## La3Te4 (space group I-43d), (110) surface
ML-r2SCAN+rVV10 results
work function: 3.18 eV

## C11H12FIN4O3 (space group No. 1)
ML-r2SCAN+rVV10 results
predicted band gap: 3.08 eV